Calculated results with some random noise added

{"formula": "wurtzite GaN", "sg": "P63mc", "case": "one Sn atom in place of a host Ga atom directly beside an extra N atom between lattice sites", "xc": "approximate HSE06", "binding energy with the Fermi level at mid-gap [eV]": -0.72}
{"formula": "Hf0.5Zr0.5O2 in hafnia's polar orthorhombic form, with Hf and Zr in alternate (001) planes", "case": "1NN complex of substitutional Al on the Hf site with La substituting for Zr", "xc": "approximate HSE06", "remark": "Al_Hf–La_Zr can rearrange into a lower defect", "binding energy of the complex formed via Al_Hf(-1) + La_Zr(-1) → Al_Hf–La_Zr(-2) [eV]": 0.04}